Output of a DFT surrogate for possibly hypothetical materials (not first-principles results)

AlAu3O6 (#61)
functional: ML-r²SCAN
effective mass of electrons: 1.74 m_e

(30-31) Sr3Co2P8Pd9Rh2 surface (#191)
functional: ML-r²SCAN
work function φ: 4.04 eV

Fe5Au3 (#123)
functional: ML-PBEsol
ρ(300 K): 7.2 micro-ohm cm

cubic V3Sn(100) on an orthorhombic Nb3B4(011) substrate
functional: ML-r²SCAN+rVV10
remark: this method failed a lab check
ideal work of separation (W_sep): 4.74 J m⁻²